Rough figures, taken from calculations and perturbed at random

formula  space group  case  theory  Eb (La(Hf)^{-} + Va(O)^{0} -> (La(Hf)-Va(O))^{-}, positive if bound) [eV]
polar orthorhombic hafnium oxide  Pca2_1, #29  vacancy–lanthanum defect pair (VO–LaHf)  approximate HSE  0.21